1. rhombohedral ZnIn₄P₄Te (R3m), Ga-on-In substitution: an ML model of the study of a defect (r2SCAN+rVV10, against HSE06's band edges) (remark: further charges may be stable) defect's formation energy in mid-gap, under the growth that favours it 0.0 eV